ML-DFT-r2SCAN predicts that the (100) surface of NbMoMnSi2 in P4/mbm has a surface energy γ of 2.22 J/m2. ML-DFT-r2SCAN gives the (100) surface of Sc3InTa4O16 in P-1 a surface energy γ of 1.14 J/m2. ML-DFT-r2SCAN predicts that the (-122) surface of La12Zr10GeTiO42 in P1 has a surface energy γ of 1.15 J/m2. ML-DFT-r2SCAN predicts that the (100) surface of Lu4Ti3O12 in P1 has a surface energy γ of 1.27 J/m2. ML-r2SCAN+rVV10 gives the (001) surface of V8GaN4 in C2/m a surface energy γ of 2.50 J/m2. ML-DFT-r2SCAN predicts that the (011) surface of Ta3O8 in Pmma has a surface energy γ of 0.68 J/m2. ML-DFT-r2SCAN predicts that the (331) surface of Fe3Pb in Fm-3m has a surface energy γ of 0.92 J/m2. ML-DFT-r2SCAN predicts that the (111) surface of Pt3Ge in Pm-3m has a surface energy γ of 1.31 J/m2. ML-r2SCAN+rVV10 gives the (0001) surface of Ca2PbSnTe4 in R-3m a surface energy γ of 0.41 J/m2. ML-DFT-r2SCAN gives the (111) surface of LuRh2In in Fm-3m a surface energy γ of 1.91 J/m2. ML-DFT-r2SCAN gives the (10-11) surface of LiCaAlH6 in P-31c a surface energy γ of 0.55 J/m2. ML-r2SCAN+rVV10 gives the (20-1) surface of Pb15CdS48 in Cm a surface energy γ of 0.25 J/m2. ML-DFT-PBEsol predicts that the (100) surface of LiNiAs in F-43m has a surface energy γ of 0.98 J/m2. ML-DFT-r2SCAN gives the (01-1) surface of Ca2UO2(PO4)2 in P-1 a surface energy γ of 0.52 J/m2. ML-DFT-r2SCAN gives the (010) surface of Ba3Ag2O5 in Immm a surface energy γ of 0.64 J/m2. ML-r2SCAN+rVV10 predicts that the (11-20) surface of In2GeSe2 in P3m1 has a surface energy γ of 0.75 J/m2.